Estimates, from a fitted model

For each compound: ML-estimated energy gap [eV]; ML-estimated heat of formation [eV atom⁻¹]
Na10Si4O13: 5.83, -2.63
GeO0.14Se0.86: 1.25, -0.36
P2BaH4O8 [Pnma]: 7.57, -2.19
ZnCu2O3 (zinc copper oxide): 1.35, -1.07
InAg1.75Bi1.4375Sb4.3125Se11: 0.84, -0.28
CaAuSeF: 1.99, -2.03
CdCu2SnO4 (cadmium copper tin oxide) [I-42m]: 1.33, -1.16
KTe2Sb: 0.50, -0.56
BaRb4Sn3I12 (barium rubidium tin iodide) [Pnma]: 1.85, -1.19
Nb2Tl4S9.35Br1.65: 1.77, -0.67
Rb3Ce0.01Y0.99P2O8: 7.37, -2.93
Fe0.17Zr0.92Hf0.08Se2 (iron zirconium hafnium selenide): 0.40, -1.42
RbNb3BrO9F3: 3.28, -2.32
TaN0.7As0.3O: 1.14, -1.94
Gd2MgNbO7 (gadolinium magnesium niobium oxide): 4.17, -3.44
Cu12As4Se13: 1.28, -0.19
Sr2TiIrO6 (strontium titanium iridium oxide): 0.68, -2.65
Al4Cd2H10Ge4O21: 4.96, -1.95
Ba5Si8Pt3O27: 3.03, -2.78
Cs2NaCeI6 (cesium sodium cerium iodide): 2.74, -1.74
PbSb0.95Bi0.05O2Br: 2.62, -1.31
SiSrGeSe4: 2.30, -1.00
Na2O1.92S0.08: 3.04, -1.41
BaHf0.02Ti0.98N2 (barium hafnium titanium nitride): 1.62, -1.49
BaMnIn2S5 (barium manganese indium sulfide): 1.98, -1.20
AgAuSe3.9S0.1: 0.79, -0.06
Ce2Mn2S2O3: 1.56, -2.61
Ba3AuSe4I: 1.65, -1.59
NiP4 [C2/c]: 0.39, -0.32
AsP3O9: 5.65, -2.11
S0.75Se0.25: 2.26, 0.00
InCuSe0.1O1.9: 2.19, -1.35